Output of a DFT surrogate for materials that may not exist

## a-Si19.4Mg12.1Sr8.9O59.7
ML-r2SCAN with HSE06's shift results
remark: a learned potential made the glass; this method failed a lab check
estimated band gap energy by the Tauc method: 5.93 eV

## amorphous Te68Si18Ni14 oxide
ML-r2SCAN with HSE06's shift results
remark: a learned potential made the glass; this method failed a lab check
estimated band gap energy by the Tauc method: 3.65 eV

## a-Nb17.6Ti12.8O69.6
ML-r2SCAN with HSE06's shift results
remark: a learned potential made the glass; this method failed a lab check
estimated band gap energy by the Tauc method: 4.09 eV

## a-Hf28.1Ta3.3Mg2O66.6
ML-r2SCAN with HSE06's shift results
remark: a learned potential made the glass; this method failed a lab check
estimated band gap energy by the Tauc method: 5.15 eV

## a-B17.1Nb16.4O66.6
ML-r2SCAN with HSE06's shift results
remark: a learned potential made the glass; this method failed a lab check
estimated band gap energy by the Tauc method: 4.39 eV

## amorphous tantalum-germanium-arsenic-selenium (33 at.% Ta, 20 at.% Ge, 3 at.% As and 44 at.% Se)
ML-r2SCAN with HSE06's shift results
remark: a learned potential made the glass; this method failed a lab check
estimated band gap energy by the Tauc method: 1.95 eV

## amorphous Al56P44 oxide
ML-r2SCAN with HSE06's shift results
remark: a learned potential made the glass; this method failed a lab check
estimated band gap energy by the Tauc method: 6.90 eV

## a-Hf30.79Ta1.32Si0.99O66.89
ML-r2SCAN with HSE06's shift results
remark: a learned potential made the glass; this method failed a lab check
estimated band gap energy by the Tauc method: 5.31 eV